These calculated values have been blurred a little, so none is exact.

For a system consisting of In substituting for Ge or Si at the interface between Si0.5Ge0.5 and the Ge(001) substrate (1.55×10¹⁴ cm⁻²) (remark: the alloy is an ordered stand-in), the approximate HSE06 hybrid DFT transfer energy from bulk Ge to bulk Si0.5Ge0.5 is about 0.21 eV.
Approximate HSE06 hybrid DFT | H as an interstitial at the interface of In0.25Ga0.75N on GaN(0001) (2.85×10¹⁴ per cm²) | energy change on moving the impurity from the interior of GaN to the interior of In0.25Ga0.75N | -0.68 eV
With exchange and correlation described by approximate r2SCAN meta-GGA, the transfer energy from bulk Si to bulk Si0.75Ge0.25 for substitutional N on Ge or Si sites at the Si0.75Ge0.25/Si(110) interface (1.19×10¹⁴ cm⁻²) (remark: another sort of site lies lower; the alloy is an ordered stand-in) is about -0.28 eV.
The approximate r2SCAN meta-GGA value of the E(impurity in Ge) − E(impurity in Si) for Mg in place of Ge or Si at the interface of Ge on Si(110) (1.59×10¹⁴ per cm²) is about -1.03 eV.
What does approximate r2SCAN meta-GGA give for the transfer energy from bulk Si to bulk Si0.75Ge0.25 of substitutional Al on Ge or Si sites at the Si0.75Ge0.25/Si(001) interface (1.69×10¹⁴ cm⁻²) (remark: the alloy is an ordered stand-in)? -0.3 eV.
According to approximate r2SCAN meta-GGA, the transfer energy from bulk Si to bulk Si0.75Ge0.25 for interstitial fluorine at the interface of Si0.75Ge0.25 grown on (001)-oriented silicon (1.69×10¹⁴ cm⁻²) (remark: the alloy is an ordered stand-in) equals about 0.0 eV.
What does approximate r2SCAN meta-GGA give for the energy change on moving the impurity from the interior of InP to the interior of In0.5Ga0.5As of Bi in place of As or P at the interface of In0.5Ga0.5As on InP(001) (1.43×10¹⁴ per cm²)? about -0.04 eV.
For Sb in place of Ge or Si at the interface of Si0.5Ge0.5 on Si(111) (1.95×10¹⁴ per cm²) (remark: the alloy is an ordered stand-in), we find the approximate r2SCAN meta-GGA transfer energy from bulk Si to bulk Si0.5Ge0.5 to be 0.04 eV.
According to approximate HSE06 hybrid DFT, the energy change on moving the impurity from the interior of GaAs to the interior of Al0.5Ga0.5As for a substitutional Be impurity (Al or Ga site) at the Al0.5Ga0.5As/GaAs(001) interface (1.56×10¹⁴ cm⁻²) equals about 0.2 eV.
At the approximate HSE06 hybrid DFT level, the dopant energy in bulk Si relative to bulk Si0.75Ge0.25 for interstitial H at the Si/Si0.75Ge0.25(001) interface (1.66×10¹⁴ cm⁻²) (remark: the alloy is an ordered stand-in) is -0.11 eV.
For reference, the approximate HSE06 hybrid DFT energy change on moving the impurity from the interior of GaAs to the interior of AlAs for Sb_As at the AlAs/GaAs(001) interface (1.56×10¹⁴ cm⁻²) is 0.3 eV.
